1. SrCo(SO4)2 in P-1: ML-r2SCAN+U electron effective mass 42 electron masses
2. sodium scandium plutonium selenide Na2Sc2PuSe6 in C2/m: ML-r2SCAN+rVV10 electron effective mass 8.6 electron masses
3. struvite-type KMgAsO4·6H2O: ML-r2SCAN+rVV10 electron effective mass 0.52 electron masses
4. barium calcium lead oxide Ba3CaPb2O6 in P-3m1: ML-r2SCAN meta-GGA electron effective mass 0.73 electron masses